Lu2Ga7N9 [R-3] by ML-r2SCAN, quasi-harmonic to first order → r²SCAN orientation-averaged coefficient of linear thermal expansion at 300 K 4 ppm/°C
Sr3SnN2Cl2 [P3m1], (11-20) surface by ML-r2SCAN+rVV10 → surface energy γ 0.8 J/m2
nitrogen in gold at 450 K by ML-r2SCAN → intergranular segregation free energy -0.4 eV
Sn2SiS4 [P21/c, #14], (10-2) surface by ML-r2SCAN+rVV10 → surface energy γ 0.2 J/m2
Hg0.25Mg0.75S0.375Se0.3125Te0.3125/In0.875Al0.125As0.9375Sb0.0625 heterojunction grown on GaSb(110) by ML-HSE06+SOC (remark: this method failed a lab check) → conduction band offset (second layer relative to the first layer) -0.6 eV
Cs3Ca2PdF9 [P-3m1] by ML-r2SCAN+U → hole mass 24 m_0
TiSi2 on GaSb(001) by ML-r2SCAN → interfacial energy γ 1.3 J/m2
AlZn on amorphous Al2O3 by ML-r2SCAN (remark: a learned potential made the glass) → unrelaxed work of adhesion 1.4 J/m2
Ru3Ca4LiO12 [P3, #143] by ML-r2SCAN → modulus of rigidity 54 GPa
amorphous Si51K33Al16 oxide by ML-r2SCAN (remark: a learned potential made the glass) → dielectric constant κ (static) 5.9
AgMgNiBO4 [I-4m2] by ML-r2SCAN+U → compression modulus 166 GPa
Ni12Mg6Hf2P6O37 [R-3, #148] by ML-r2SCAN (remark: without LO-TO splitting) → highest-frequency Γ mode without LO–TO splitting 1045 cm^-1
a-ZrO2–crystalline W3AlN4 interface, interfacial oxygen 7 nm⁻² by ML-r2SCAN (remark: a learned potential made the glass; this method failed a lab check) → Φm,eff 4.6 eV
a-HfO2–Sc3Mo interface, interfacial oxygen 2 nm⁻² by ML-r2SCAN (remark: a learned potential made the glass; this method failed a lab check) → Φm,eff 3.4 eV
SnK2PF [P3m1, #156] by ML-r2SCAN+rVV10 → E_f -1.4 eV/atom
strontium stannate/bismuth scandate heterojunction grown on CaZrO3(001) by an ML model of a dielectric-dependent hybrid+SOC (remark: this method failed a lab check) → valence band offset (first layer relative to the second layer) -1.5 eV